Learned estimates of DFT results for materials that may not exist.

We ran ML-r²SCAN+rVV10 with HSE06 band edges on the Pnma SrH$_2$ (100)/F-43m SiGe (110) heterojunction and found that its valence offset (film less substrate) is -2.3 eV.

We ran ML-r²SCAN+rVV10 with HSE06 band edges on the Fm-3m LuN (100)/I-42d CuGaSe$_2$ (110) heterojunction and found that its valence offset (film less substrate) is 0.0 eV.

When the Fm-3m KI (100)/Fd-3m Al (110) heterojunction, fit 2 is calculated with ML-r²SCAN+rVV10 with HSE06 band edges, the valence offset (film less substrate) is -1.8 eV.

We ran ML-r²SCAN+rVV10 with HSE06 band edges on the F-43m AlSb (100)/I-43d Th$_3$P$_4$ (100) heterojunction and found that its valence offset (film less substrate) is 0.3 eV.

When the R-3m NaTmS$_2$ (10-14)/Fm-3m LiI (110) heterojunction is calculated with ML-r²SCAN+rVV10 with HSE06 band edges (remark: 4f levels left out), the valence offset (film less substrate) is 0.0 eV.

We ran ML-r²SCAN+rVV10 with HSE06 band edges on the P-4m2 InGaP$_2$ (100) [zincblende (110)]/P6$_3$mc CaO (11-20) heterojunction and found that its valence offset (film less substrate) is 2.1 eV.

We ran ML-r²SCAN+rVV10 with HSE06 band edges on the I-42m Cu$_2$ZnGeSe$_4$ (101)/F-43m AlP (110) heterojunction and found that its valence offset (film less substrate) is 0.8 eV.

We ran ML-r²SCAN+rVV10 with HSE06 band edges on the I4/mmm Tb$_2$O$_2$Te (101)/F-43m GaSb (110) heterojunction (remark: 4f levels left out) and found that its valence offset (film less substrate) is -0.3 eV.

We ran ML-r²SCAN+rVV10 with HSE06 band edges on Pnma SrCaGe(100) on C2/c Li3TaO4(001) and found that its valence offset (film less substrate) is 4.9 eV.

We ran ML-r²SCAN+rVV10 with HSE06 band edges on I4/mmm BaO2(001) on I-42d SiO2(110) and found that its valence offset (film less substrate) is 2.9 eV.

We ran ML-r²SCAN+rVV10 with HSE06 band edges on P21/c XeF4(10-2) on Fm-3m Mg2Sn(110) and found that its valence offset (film less substrate) is -2.8 eV.

When the P3$_1$21 GeO$_2$ (01-11)/Pm-3m BaZrO$_3$ (100) heterojunction is calculated with ML-r²SCAN+rVV10 with HSE06 band edges, the valence offset (film less substrate) is -1.4 eV.

When the P-3m1 ZrS$_2$ (0001)/Pmc2$_1$ ScAlN$_2$ (010) [wurtzite (10-10)] heterojunction is calculated with ML-r²SCAN+rVV10 with HSE06 band edges, the valence offset (film less substrate) is -0.5 eV.

When the Cmcm InI (010)/C2/c Lu$_2$SiO$_5$ (10-1) heterojunction is calculated with ML-r²SCAN+rVV10 with HSE06 band edges, the valence offset (film less substrate) is 3.6 eV.

We ran ML-r²SCAN+rVV10 with HSE06 band edges on the F-43m GaP (110)/I-42d MgGeP$_2$ (110) heterojunction and found that its valence offset (film less substrate) is 0.3 eV.

When the R-3m Bi$_2$Se$_3$ (0001)/I-42m Zr$_3$GeO$_8$ (001) heterojunction is calculated with ML-r²SCAN+rVV10 with HSE06 band edges, the valence offset (film less substrate) is 2.8 eV.

We ran ML-r²SCAN+rVV10 with HSE06 band edges on the Pnma Sr$_3$SiO (010)/F-43m BP (110) heterojunction and found that its valence offset (film less substrate) is 1.0 eV.

We ran ML-r²SCAN+rVV10 with HSE06 band edges on the Fm-3m Rb$_2$O (111)/P2$_1$/c Ag$_2$SiS$_3$ (10-1) heterojunction and found that its valence offset (film less substrate) is 1.9 eV.

When the P6$_3$/mmc BN (0001)/Pnma Mg$_2$SiO$_4$ (101) heterojunction is calculated with ML-r²SCAN+rVV10 with HSE06 band edges, the valence offset (film less substrate) is -0.3 eV.

When the P2$_1$3 ZrOS (110)/Pm-3m CsPbCl$_3$ (100) heterojunction is calculated with ML-r²SCAN+rVV10 with HSE06 band edges, the valence offset (film less substrate) is -1.2 eV.

We ran ML-r²SCAN+rVV10 with HSE06 band edges on the P2$_1$/c SrBiO$_3$ (011)/I-42d CuGaS$_2$ (101) heterojunction and found that its valence offset (film less substrate) is -0.2 eV.

We ran ML-r²SCAN+rVV10 with HSE06 band edges on the Pa-3 MgSe$_2$ (110)/Fm-3m CaS (100) heterojunction and found that its valence offset (film less substrate) is 0.6 eV.

When the P2$_1$3 RuSi (100)/P-42$_1$m BaTe$_3$ (100) heterojunction is calculated with ML-r²SCAN+rVV10 with HSE06 band edges, the valence offset (film less substrate) is 0.4 eV.

When the Pnma LaGaO$_3$ (110)/F-43m InP (100) heterojunction, fit 2 is calculated with ML-r²SCAN+rVV10 with HSE06 band edges, the valence offset (film less substrate) is -2.7 eV.

When the Pnnm FeSe$_2$ (010)/P4$_2$/mnm HgSb$_2$O$_6$ (101) heterojunction is calculated with ML-r²SCAN+rVV10 with HSE06 band edges, the valence offset (film less substrate) is 1.7 eV.

When the Fm-3m NiO (100)/F-43m CdSe (110) heterojunction is calculated with ML-r²SCAN+rVV10 with HSE06 band edges, the valence offset (film less substrate) is 0.0 eV.

When R-3m Ba3As2O8(0001) on R-3c InF3(01-12) is calculated with ML-r²SCAN+rVV10 with HSE06 band edges, the valence offset (film less substrate) is 5.2 eV.

When Immm RbO(001) on I-4 Cu2ZnGeTe4(001) is calculated with ML-r²SCAN+rVV10 with HSE06 band edges, the valence offset (film less substrate) is -0.5 eV.

When Fm-3m CaF2(111) on Fm-3m Rb2PbCl6(111) is calculated with ML-r²SCAN+rVV10 with HSE06 band edges, the valence offset (film less substrate) is -1.5 eV.

We ran ML-r²SCAN+rVV10 with HSE06 band edges on the P4/nmm BaHCl (001)/Fm-3m MgSe (100) heterojunction and found that its valence offset (film less substrate) is -1.3 eV.

We ran ML-r²SCAN+rVV10 with HSE06 band edges on the Pnma LaAsTe (001)/P6$_3$/mmc MoTe$_2$ (0001) heterojunction and found that its valence offset (film less substrate) is 0.8 eV.

When the P-3m1 MgO$_2$H$_2$ (0001)/Cmc2$_1$ ZrGeTe$_4$ (010) heterojunction is calculated with ML-r²SCAN+rVV10 with HSE06 band edges, the valence offset (film less substrate) is -1.4 eV.